Calculated results with some random noise added

A single Al atom replacing Ga as a nearest neighbour of substitutional Li on the Ga site in wurtzite GaN was studied in approximate HSE06, where its binding energy at E_F = mid-gap equals 0.19 eV.
The first-neighbour pair formed by the Si-on-Al substitution and a vacancy on the Al sublattice in α-Al2O3 was studied in approximate HSE06 (remark: Si_Al–v_Al(+3) can rearrange into a lower defect; the host may rearrange around Si_Al–v_Al(+3); Si_Al–v_Al can rearrange into a lower defect; v_Al(+3) can rearrange into a lower defect; the host may rearrange around v_Al(+3); v_Al can rearrange into a lower defect), where its binding energy evaluated at the valence band's top equals 0.11 eV.